# Approximate values from a learned model for known or invented materials (not simulated directly)

crystal & theory & remark & W$_{sep}$ [J/m^2] \\
\hline
orthorhombic PbZrO$_3$ (001) on a rhombohedral CaCN$_2$ (01$\bar{1}$2) substrate & ML-r2SCAN+rVV10 & this method failed a lab check & 1.14 \\
I-4 Cu2ZnGeTe4(001) on I-42d CuBSe2(110) & ML-r2SCAN+rVV10 & this method failed a lab check & 0.41 \\
I4/mmm ZrH2(101) on Cmcm BaPd(010) & ML-r2SCAN+rVV10 & this method failed a lab check & 0.93 \\
P4/mmm TaRu(101) on P42/nmc HfO2(001) & ML-r2SCAN+rVV10 & this method failed a lab check & 2.50 \\
bcc Cr (100) on a cubic Si (110) substrate, lattice match 2 & ML-r2SCAN+rVV10 & this method failed a lab check & 3.02 \\
δ-Ni$_2$Si (001) on a zinc-blende BeTe (100) substrate & ML-r2SCAN+rVV10 & this method failed a lab check & 1.69 \\
Fm-3m Au(100) on P63mc InN(0001)A & ML-r2SCAN+rVV10 & this method failed a lab check & 2.14 \\
P63/mmc InGaO3(10-10) on Cmce KO(111) & ML-r2SCAN+rVV10 & this method failed a lab check & 0.73 \\
tetragonal Hf$_3$Ge (100) on a rhombohedral Bi$_2$GeTe$_4$ (0001) substrate & ML-r2SCAN+rVV10 & this method failed a lab check & 2.26 \\
rhombohedral LaCuO$_3$ (01$\bar{1}$2) on a trigonal Te (10$\bar{1}$0) substrate & ML-r2SCAN+rVV10 & this method failed a lab check & 1.36 \\
Pm-3m LaMg(100) on Pm-3m VTc(100) & ML-r2SCAN+rVV10 & this method failed a lab check & 3.24 \\
tetragonal FePd (101) on a tetragonal K$_2$MgH$_4$ (001) substrate & ML-r2SCAN+rVV10 & this method failed a lab check & 0.78 \\